Ti$_{2}$SnN (Pmn2$_{1}$) by ML-r2SCAN => absorption cross section per particle volume (C$_{abs}$/V) for a small sphere immersed in water, 700 to 1350 nm 5.33 μm²/μm³
Sr14Ti6In6S4O (P-42m) by ML-r2SCAN => v$_{l}$ 4.09 km/s
SrNiF$_{5}$ (P2$_{1}$2$_{1}$2$_{1}$) by ML-r2SCAN+U and HSE06 => largest electromechanical coupling k_t² 0.13 %
Li$_{5}$Ni$_{2}$Fe$_{5}$O$_{12}$ (Cm) by ML-r2SCAN+U => estimated hydrostatic deformation potential of the gap (dE_g/dlnV) 2.11 eV